Estimated by a model fitted to DFT

* rhombohedral LaAlO3, Li at an interstitial site immediately neighbouring substitutional Mo on the Al site: ML-predicted HSE06 (remark: shallow levels aren't counted) position of the +3/+2 level above the VBM 2.74 eV
* bixbyite Sc2O3, Cr_i-K_i pair: surrogate HSE06 (remark: shallow levels aren't counted) +3/+2 ionization level above the VBM 2.75 eV
* β-Ga2O3, H interstitial paired with F at an interstitial site at nearest-neighbour distance: ML-estimated HSE06 binding energy of the pair in charge state 0 0.97 eV
* MgO, Cl_O–V_O complex [+1], rock-salt: surrogate r2SCAN energy barrier for diffusion (excluding formation) 4.62 eV
* CdTe, Si interstitial with charge +2, zinc-blende: ML-estimated HSE06 diffusion barrier 0.78 eV
* Si2N2O (space group Cmc21), complex of Be on the Si site and a C interstitial: ML-HSE06 fixed-charge binding energy (q = +1) 4.06 eV
* β-Si3N4, nearest-neighbour pair of the Na_Si substitutional defect and an empty Si lattice site: ML-estimated HSE06 complex binding energy for total charge -6 -1.92 eV
* ferroelectric orthorhombic HfO2, La atom occupying a Hf site next to W in place of one Hf atom: estimated HSE06 (remark: shallow levels aren't counted) ε(-5/-7) − E_V 5.92 eV
* bixbyite In2O3, Sr_In-Cl_i complex: ML-predicted HSE06 binding energy associated with Sr_In(-1) + Cl_i(+1) → Sr_In–Cl_i(0) 0.72 eV
* SiC (space group F-43m), +1 state of the Sn_C-V_C pair, 3C: estimated HSE06 migration barrier 7.18 eV
* zincite (zinc(II) oxide), pair made of a substitutional tin impurity at the zinc site and vanadium in an interstitial position: surrogate HSE06 pair binding energy for neutral pair from neutral constituents (positive if bound) 0.51 eV
* wurtzite BeO, gallium atom occupying a beryllium site beside calcium replacing a beryllium atom: ML-estimated HSE06 (remark: shallow levels aren't counted) -1/-3 level relative to the VBM 8.81 eV
* Al2O3 (space group R-3c), Cd_Al–V_Al pair in charge state -4, corundum: estimated HSE06 rate-limiting migration barrier 2.45 eV
* BN, Li_B with a neighbouring V_B with charge -5, zinc-blende: ML-r2SCAN migration energy 3.11 eV
* wurtzite GaN, K_Ga-N_i pair: ML-HSE06 binding energy for all-neutral constituents 2.95 eV
* zinc-blende AlAs, Ge(i), q = 0: ML-estimated r2SCAN migration barrier 0.94 eV
* rock-salt TaC, Sn substituting Ta and migrating via a Ta vacancy: ML-r2SCAN migration enthalpy 4.78 eV
* ZnTe, Mo_int in charge state +3, zinc-blende: ML-estimated HSE06 kinetic barrier to long-range diffusion 1.46 eV
* tetragonal rutile SnO2, selenium substituting for oxygen next to a Zn_Sn substitution: ML-predicted HSE06 neutral complex dissociation energy 2.7 eV
* w-AlN, complex of a phosphorus atom occupying a nitrogen site and scandium replacing an aluminum atom: ML-estimated HSE06 (remark: shallow levels aren't counted) distance of the +3/+2 level below the conduction band 5.23 eV
* zinc-blende GaP, one F atom in place of a host P atom and Mg substituting for Ga side by side: ML-HSE06 fixed-charge binding energy (q = -1) 1.05 eV
* InGaZnO4 (space group P2/m), nearest-neighbour configuration of the Be-on-In substitution and Mg at a site normally held by Ga, an ordered alloy: ML-estimated HSE06 fixed-charge binding energy (q = -1) 0.24 eV
* GaAs (space group F-43m), W on interstitial sites, q = 0, zinc-blende: ML-predicted r2SCAN migration enthalpy 1.19 eV
* rutile GeO2, In on Ge's site next to N on O's site: estimated HSE06 (remark: shallow levels aren't counted) thermodynamic +2/-1 level above the valence band 0.97 eV
* HfZrO4 (space group Pc), V_Hf vacancy beside Y on the Hf site, an ordered alloy: ML-HSE06 binding energy (positive if they attract) (Y_Hf(-1) + v_Hf(-4) → Y_Hf–v_Hf(-5)) -0.45 eV
* 2H-WSe2 (space group P63/mmc), P atom occupying a Se site paired with a N_i interstitial: surrogate HSE06 binding energy (Fermi level at mid-gap) 1.16 eV
* HfSiO4 (space group I41/amd), Al on Hf's site next to interstitial Mn: ML-estimated HSE06 (remark: shallow levels aren't counted) position of the +3/+2 level above the VBM 1.73 eV
* monoclinic ZrO2, W on the Zr site beside As on the Zr site: ML-predicted HSE06 (remark: shallow levels aren't counted) -1/-3 thermodynamic level (from VBM) 4.5 eV
* C (space group Fd-3m), complex of a V_C vacancy and a Cr_i interstitial: ML-predicted HSE06 binding energy for v_C(-1) + Cr_i(0) → v_C–Cr_i(-1) 8.33 eV
* silicon, Co at an interstitial site as a nearest neighbour of O at a site normally held by Si: ML-HSE06 charge-neutral pair binding energy 1.6 eV
* zinc-blende SiGe (space group F-43m), Ga on Si's site next to Se on Si's site, an ordered alloy: ML-estimated HSE06 energy gain upon Ga_Si(-1) + Se_Si(0) → Ga_Si–Se_Si(-1) 0.11 eV
* α-quartz SiO2, Si monovacancy and interstitial N on neighbouring sites: ML-estimated HSE06 charge-neutral pair binding energy 4.11 eV